- interface of ZnO with Mg0.375Cd0.0625Zn0.5625O, strained to Cd0.25Zn0.75O (10−10): ML-HSE06 + SOC (remark: this method failed a lab check) conduction band offset ΔE_c (positive if lower in the first layer) 0.34 eV
- interface of In0.1875Al0.0625Ga0.75N with Mg0.1875Cd0.0625Zn0.75O, strained to ZnO (10−10): ML-HSE06 + SOC (remark: this method failed a lab check) conduction band offset ΔE_c (positive if lower in the first layer) 0.14 eV